Machine-learning estimates for real and hypothetical materials (not simulated directly)

According to ML-r2SCAN, MgGe₈ (I4/mmm) has a volume-normalised absorption cross-section of a small spherical particle in water over 700–1350 nm of 3.8 μm²/μm³.

According to ML-r2SCAN, Sr₃Sc₅Al₂Zn₇ (Cmcm) has a volume-normalised absorption cross-section of a small spherical particle in water over 700–1350 nm of 6.1 μm²/μm³.

At the ML-r2SCAN level, InGaTe (P2₁/m) shows a volume-normalised absorption cross-section of a small spherical particle in water over 700–1350 nm of 3.1 μm²/μm³.

At the ML-r2SCAN level, ZrMnSnPd₁₃ (P6₃/mmc) shows a volume-normalised absorption cross-section of a small spherical particle in water over 700–1350 nm of 4.6 μm²/μm³.

At the ML-r2SCAN level, Sr₂CaSi₄P₆Rh₈ (P4₂/mnm) shows a volume-normalised absorption cross-section of a small spherical particle in water over 700–1350 nm of 6.2 μm²/μm³.

At the ML-r2SCAN level, VCrPdAu (P1) shows a volume-normalised absorption cross-section of a small spherical particle in water over 700–1350 nm of 4.7 μm²/μm³.

According to ML-r2SCAN, Y₄Co₂Ni₉Au₉ (Pmma) has a volume-normalised absorption cross-section of a small spherical particle in water over 700–1350 nm of 4.6 μm²/μm³.

According to ML-r2SCAN+rVV10, CaMo₆Au₆ (P6̄) has a volume-normalised absorption cross-section of a small spherical particle in water over 700–1350 nm of 3.7 μm²/μm³.

At the ML-r2SCAN level, Ca₃InGa₃Ge₂ (R3̄m) shows a volume-normalised absorption cross-section of a small spherical particle in water over 700–1350 nm of 3.4 μm²/μm³.

According to ML-r2SCAN, Ni₇Sn₁₆Mo₈P (I4/mmm) has a volume-normalised absorption cross-section of a small spherical particle in water over 700–1350 nm of 3.9 μm²/μm³.

According to ML-r2SCAN, La₂Tl (P6̄m2) has a volume-normalised absorption cross-section of a small spherical particle in water over 700–1350 nm of 4.4 μm²/μm³.

At the ML-r2SCAN level, CuHfSnSe₄ (Imma) shows a volume-normalised absorption cross-section of a small spherical particle in water over 700–1350 nm of 3.8 μm²/μm³.

At the ML-r2SCAN level, La3Pt2CuGa3 (P-62m) shows a volume-normalised absorption cross-section of a small spherical particle in water over 700–1350 nm of 4.4 μm²/μm³.

According to ML-r2SCAN, Ba₅PdZn₄ (P4/mmm) has a volume-normalised absorption cross-section of a small spherical particle in water over 700–1350 nm of 10 μm²/μm³.

At the ML-r2SCAN level, Cr₂WCo (P4/mmm) shows a volume-normalised absorption cross-section of a small spherical particle in water over 700–1350 nm of 3.0 μm²/μm³.

According to ML-r2SCAN+rVV10, Y₄Ta₂InSn₃Se₄ (P31m) has a volume-normalised absorption cross-section of a small spherical particle in water over 700–1350 nm of 6.1 μm²/μm³.